Surrogate-model predictions for known or invented materials

Crystal; Symmetry; Case; Method; Remark; Transition level above valence band (0/-1) [eV]
As2MgSi; I-42d; interstitial As; ML-r2SCAN with HSE06 band edges; further charges may be stable; 1.09